ML-r²SCAN with HSE06 band edges predicts that ScPd3 on top of N-terminated diamond (111) (remark: this method failed a lab check) has a φBn of 0.96 eV. ML-r²SCAN with HSE06 band edges gives ZrBi on BP(001) (remark: this method failed a lab check) a φBn of 0.91 eV. ML-r²SCAN with HSE06 band edges gives Gd3Si5 on top of β-Ga2O3 (-201) (remark: this method failed a lab check; 4f levels left out) a φBn of -0.28 eV. ML-r²SCAN with HSE06 band edges gives ReSi on top of 4H-SiC (000-1) (remark: this method failed a lab check) a φBn of 1.56 eV. ML-r²SCAN with HSE06 band edges predicts that AuCu3 on AlGaN2(10-10) (remark: this method failed a lab check) has a φBn of 2.19 eV. ML-r²SCAN with HSE06 band edges predicts that Ta5B6 on top of 3C-SiC (100) (remark: this method failed a lab check) has a φBn of 0.60 eV. ML-r²SCAN with HSE06 band edges gives Pd3Pb on top of AlGaN2 (0001) (remark: this method failed a lab check) a φBn of 1.78 eV. ML-r²SCAN with HSE06 band edges predicts that YIn on GaN(0001) (remark: this method failed a lab check) has a φBn of 0.97 eV. ML-r²SCAN with HSE06 band edges predicts that Mo3Ge on top of Si (100) (remark: this method failed a lab check) has a φBn of 0.50 eV. ML-r²SCAN with HSE06 band edges predicts that TiZn2 on 4H-SiC(000-1) (remark: this method failed a lab check) has a φBn of 1.33 eV. ML-r²SCAN with HSE06 band edges gives PtBi on top of Si (100), with segregated W (remark: this method failed a lab check) a φBn of 0.67 eV. ML-r²SCAN with HSE06 band edges predicts that ScNi on top of InGaP2 (001) (remark: this method failed a lab check) has a φBn of 0.52 eV. ML-r²SCAN with HSE06 band edges gives ScB12 on top of 4H-SiC (0001) (remark: this method failed a lab check) a φBn of 1.09 eV. ML-r²SCAN with HSE06 band edges gives ZrGa2 on top of GaN (0001) (remark: this method failed a lab check) a φBn of 0.68 eV. ML-r²SCAN with HSE06 band edges gives Cu2Sb on top of diamond (100) (remark: this method failed a lab check) a φBn of 4.52 eV. ML-r²SCAN with HSE06 band edges gives LaPd3 on top of Si (100) (remark: this method failed a lab check) a φBn of 0.47 eV.